Properties predicted by machine learning for possibly hypothetical materials (not first-principles results)

- trigonal NbWCo<sub>4</sub> (space group P-3m1, trigonal): ML-DFT (r2SCAN) estimated E<sub>g</sub> (with SOC) 0.00 eV